Within ML-DFT-r2SCAN, Mo3Si on AlGaN2(000-1) is found to have an interfacial energy γ of 1.69 J m-2. Within ML-r2SCAN with hybrid band edges, a film of Y0.8Ba0.2O1.4 on 4H-SiC (remark: a learned potential made the glass; this method failed a lab check) is found to have a conduction band offset of Y0.8Ba0.2O1.4 with respect to 4H-SiC of -0.20 eV. Within ML-r2SCAN+rVV10, K2GaMoO4F5 [#2] is found to have a shear modulus of 17.5 GPa. Rb2KAg9Sn6(010) surface [#62] was studied in ML-DFT-r2SCAN, where its E_surf equals 0.53 J m-2. SiO2-Al2O3-B2O3 glass (molar ratio 67.5:21.2:11.3) was studied in ML-r2SCAN with HSE06's shift (remark: a learned potential made the glass; this method failed a lab check), where its predicted Eg (Tauc) equals 6.81 eV. A dilute solid solution of tungsten in Sb [#166] was studied in ML-r2SCAN+rVV10, where its solution enthalpy referenced to the pure solute element equals 3.23 eV. Within ML-DFT-r2SCAN, a dilute solid solution of arsenic in Al is found to have a solution enthalpy referenced to the pure solute element of 0.78 eV. Ti5Al2Sb [#140] was studied in ML-DFT-r2SCAN, where its predicted electronic band gap equals 0.00 eV.